Estimated by a model fitted to DFT

{"formula": "HfZrO4", "sg": "Pc", "case": "Si substituting for Hf adjacent to the N_i defect, an ordered alloy", "xc": "estimated HSE06", "remark": "shallow levels aren't counted", "transition level above valence band (+3/+2) [eV]": 1.76}
{"formula": "α-Al2O3", "case": "Fe_Al-Fe_Al pair", "xc": "surrogate HSE06", "charge-conserving binding energy for Fe_Al(-2) + Fe_Al(-2) → Fe_Al–Fe_Al(-4) [eV]": -0.81}
{"formula": "diamond", "case": "substitutional Sn on the C sublattice next to a F_i interstitial", "xc": "estimated HSE06", "equilibrium binding energy at mid-gap [eV]": 0.04}
{"formula": "SiC", "sg": "P63mc", "case": "Ti hopping via vacancies, 4H, on C's site, paired with a vacancy of C, charge -2", "xc": "ML-predicted r2SCAN", "migration barrier [eV]": 4.06}
{"formula": "monoclinic HfO2", "case": "Cu atom occupying a Hf site paired with Sr on the Hf site", "xc": "estimated HSE06", "defect-pair binding energy for Cu_Hf(0) + Sr_Hf(+1) → Cu_Hf–Sr_Hf(+1) [eV]": 1.27}
{"formula": "bulk hexagonal BN", "case": "Re on B's site next to Sn on B's site", "xc": "ML-HSE06", "remark": "shallow levels aren't counted", "transition level above valence band (+3/+2) [eV]": 0.97}
{"formula": "Sc2O3", "case": "mobile interstitial Fe in charge state +3, bixbyite", "xc": "estimated r2SCAN", "migration enthalpy [eV]": 1.55}
{"formula": "GaSb (gallium antimonide)", "sg": "F-43m", "case": "migration of the vanadium interstitial, zinc-blende, q = +2", "xc": "estimated r²SCAN", "migration barrier [eV]": 1.22}